Surrogate-model predictions

{"compound": "P63/mmc Ti3Al(0001) on R-3m MgAl2Se4(0001)", "method": "ML-predicted r²SCAN+rVV10", "remark": "this method failed a lab check: work of separation", "work of separation [J/m²]": 0.7}